Estimated by a model fitted to DFT

rutile SnO2 [P42/mnm], Mg occupying one Sn site paired with Ga substituting for O at nearest-neighbour distance
functional: ML-HSE06
complex binding energy, Ga_O(+1) + Mg_Sn(-2) → Ga_O–Mg_Sn(-1): 1.9 eV

2H-MoS2 [P63/mmc], Mo vacancy with an interstitial Cu atom as its nearest neighbour
functional: ML-HSE06
binding energy (attraction positive) for v_Mo(-2) + Cu_i(0) → v_Mo–Cu_i(-2): 2.06 eV

α-quartz SiO2, Al in place of one Si atom paired with an extra, interstitial C atom
functional: estimated HSE06
remark: shallow levels aren't counted
transition level for +1/0 relative to the VBM: 3.49 eV

sphalerite ZnTe, interstitial N atom immediately neighbouring C on the Te sublattice
functional: ML-HSE06
remark: shallow levels aren't counted
-1/-2 level relative to the VBM: 1.24 eV

zinc-blende GaP [F-43m], beryllium at a gallium site next to substitutional niobium on the gallium sublattice
functional: ML-HSE06
binding energy (positive if they attract) (Fermi level at the valence band's top): 0.64 eV

4H-SiC, nearest-neighbor pair of a sodium interstitial and indium at a carbon site
functional: estimated HSE06
binding energy (positive if they attract) (In_C(0) + Na_i(+1) → In_C–Na_i(+1)): 0.56 eV

Si-I, Li_i-N_i pair
functional: surrogate HSE06
remark: shallow levels aren't counted
energy of the +1/0 transition above the valence band top: 0.17 eV

monoclinic HfO2, Li interstitial and an extra C atom between lattice sites on neighbouring sites
functional: surrogate HSE06
remark: shallow levels aren't counted
transition level for +2/+1 relative to the VBM: 2.74 eV